crystal, symmetry, case, method, result
ordered BeTe0.25S0.75, "I-42m, #121", at 300 K, ML-r2SCAN+rVV10, isotopically pure lattice thermal conductivity 47 W m-1 K-1
SrYBH2O3, "Pm, #6", -, ML-r²SCAN, "average LTC at 300 K excluding isotope scattering, from r2SCAN Boltzmann transport calculations 4.1 W m-1 K-1"
ordered Ba0.5Ca0.5ZrO3, "Imm2, #44", at 300 K, ML-r²SCAN, isotopically pure lattice thermal conductivity 2.51 W m-1 K-1
ordered MgSnSb0.5P1.5, "C2, #5", -, ML-r²SCAN, "average LTC at 300 K excluding isotope scattering, from r2SCAN Boltzmann transport calculations 11.3 W m-1 K-1"
CsMgP, "P4/nmm, #129", at 300 K, ML-r2SCAN+rVV10, isotopically pure lattice thermal conductivity 3.6 W m-1 K-1
In3FeSi8Ag4O24, "P2_1, #4", at 300 K, ML-r2SCAN+U, isotopically pure lattice thermal conductivity 1.71 W m-1 K-1
Na2MnNpSe4, "P2/m, #10", temperature: 300, ML-r²SCAN, "average LTC at 300 K excluding isotope scattering, from r2SCAN Boltzmann transport calculations 1.92 W m-1 K-1"
Tl2SiSe2S, "C2/m, #12", at 300 K, ML-r2SCAN+rVV10, isotopically pure lattice thermal conductivity 0.41 W m-1 K-1
Cu2Pd2Se8S, "P2_1/c, #14", at 300 K, ML-r2SCAN+rVV10, isotopically pure lattice thermal conductivity 2.35 W m-1 K-1
LiZnGaAs2, "P-4m2, #115", at 300 K, ML-r2SCAN+rVV10, isotopically pure lattice thermal conductivity 7.6 W m-1 K-1
AgZn2GaSe4, "Cm, #8", -, ML-r2SCAN+rVV10, "average LTC at 300 K excluding isotope scattering, from r2SCAN Boltzmann transport calculations 1.70 W m-1 K-1"
Rb9In4N7, "P-1, #2", temperature: 300, ML-r2SCAN+rVV10, "average LTC at 300 K excluding isotope scattering, from r2SCAN Boltzmann transport calculations 0.73 W m-1 K-1"